Estimated by a model fitted to DFT

| Formula | Theory | Remark | Work of separation (WoS) [J/m^2] |
|---|---|---|---|
| hexagonal TaB2 (10-12)/cubic NaI (100) interface | ML-r2SCAN+rVV10 | this method failed a lab check: work of separation | 0.7 |
| cubic HfRu (110)/rhombohedral Bi (01-15) interface | ML-r2SCAN+rVV10 | - | 2 |